Surrogate-model predictions

Calculations on a hexagonal TiSe(10-10)/tetragonal InBi(001) junction with surrogate r2SCAN+rVV10 yield an ideal work of separation of 0.49 J/m².
Calculations on Pm-3m NdZn(111) on R-3 Ba2BiSbO6(01-12) with surrogate r2SCAN+rVV10 (remark: this method failed a lab check: work of separation) yield an ideal work of separation of 2.1 J/m².
Calculations on Fm-3m Pb(100) on Pna21 CdP2(010) with surrogate r2SCAN+rVV10 (remark: this method failed a lab check: work of separation) yield an ideal work of separation of 0.65 J/m².
With surrogate r2SCAN+rVV10, we obtain for a hexagonal MoN(10-10)/cubic CoCr2O4(100) junction (remark: this method failed a lab check: work of separation) an ideal work of separation of 2.79 J/m².
With surrogate r2SCAN+rVV10, we obtain for rock salt-structured ScN(001) covered by Ir(001) (remark: this method failed its lab check) an ideal work of separation of 2.25 J/m².
With surrogate r2SCAN+rVV10, we obtain for a cubic VRh3(100)/tetragonal FePt(101) junction an ideal work of separation of 4.72 J/m².
Calculations on a cubic HfW2(111)/cubic LaCd(111) junction with surrogate r2SCAN+rVV10 yield an ideal work of separation of 3.84 J/m².
Calculations on a cubic PaIr3(100)/tetragonal GeO2(100) junction with surrogate r2SCAN+rVV10 (remark: this method failed a lab check: work of separation) yield an ideal work of separation of 2.35 J/m².